A fitted model's guesses:

Task: estimate the ML-r2SCAN+rVV10 result for TiAl (101) (P4/mmm) covered by PtP₂ (100) (Pa3̄) (remark: this method failed a lab check).
Answer: work of separation 3.40 J/m²

Q: What does ML-r2SCAN+rVV10 give for ZrB₁₂ (100) (Fm3̄m) covered by YSe (100) (Fm3̄m), coincidence cell 2 (remark: this method failed a lab check)?
A: The work of separation is 2.18 J/m².

Q: What does ML-r2SCAN+rVV10 give for Be (0001) (P6₃/mmc) covered by RuSi (100) (P2₁3) (remark: this method failed a lab check)?
A: The work of separation is 3.19 J/m².

Q: What does ML-r2SCAN+rVV10 give for SnO₂ (101) (P4₂/mnm) covered by Bi₂O₂Te (103) (I4/mmm) (remark: this method failed a lab check)?
A: The work of separation is 1.17 J/m².

Task: estimate the ML-r2SCAN+rVV10 result for InGaO₃ (0001) (P6₃/mmc) covered by PtIn₂ (111) (Fm3̄m) (remark: this method failed a lab check).
Answer: work of separation 0.95 J/m²

Q: What does ML-r2SCAN+rVV10 give for Ga₂O₃ (101̄1) (R3̄c) covered by CaTiSiO₅ (100) (P2₁/c), coincidence cell 3 (remark: this method failed a lab check)?
A: The work of separation is 1.49 J/m².

Task: estimate the ML-r2SCAN+rVV10 result for NaCl (100) (Fm3̄m) covered by V₃Si (100) (Pm3̄n) (remark: this method failed a lab check).
Answer: work of separation 0.65 J/m²

Task: estimate the ML-r2SCAN+rVV10 result for BiVO₄ (010) (C2/c) covered by CdF₂ (110) (Fm3̄m) (remark: this method failed a lab check).
Answer: work of separation 0.84 J/m²

Task: estimate the ML-r2SCAN+rVV10 result for Nb₃Al₂C (100) (P4₁32) covered by NiS (101̄1) (R3m) (remark: this method failed a lab check).
Answer: work of separation 3.16 J/m²

Q: What does ML-r2SCAN+rVV10 give for CaH₂ (011) (Pnma) covered by GeAsSe (001) (Pnna) (remark: this method failed a lab check)?
A: The work of separation is 0.34 J/m².

Task: estimate the ML-r2SCAN+rVV10 result for InP (111)B (F4̄3m) covered by SnO₂ (100) (P4₂/mnm), coincidence cell 3 (remark: this method failed a lab check).
Answer: work of separation 1.10 J/m²

Task: estimate the ML-r2SCAN+rVV10 result for NbC (100) (Fm3̄m) covered by Fe (111) (Im3̄m) (remark: this method failed a lab check).
Answer: work of separation 3.61 J/m²

Task: estimate the ML-r2SCAN+rVV10 result for Fm-3m PtSn2(111) on R-3 NiTiO3(0001) (remark: this method failed a lab check).
Answer: work of separation 1.00 J/m²

Q: What does ML-r2SCAN+rVV10 give for AlAs (110) (F4̄3m) covered by PtCoO₂ (112̄0) (R3̄m) (remark: this method failed a lab check)?
A: The work of separation is 1.89 J/m².

Q: What does ML-r2SCAN+rVV10 give for NiS (101̄1) (R3m) covered by ScB₂ (101̄1) (P6/mmm) (remark: this method failed a lab check)?
A: The work of separation is 2.59 J/m².

Q: What does ML-r2SCAN+rVV10 give for Au (111) (Fm3̄m) covered by As₂Te₃ (001) (C2/m), coincidence cell 2 (remark: this method failed a lab check)?
A: The work of separation is 0.99 J/m².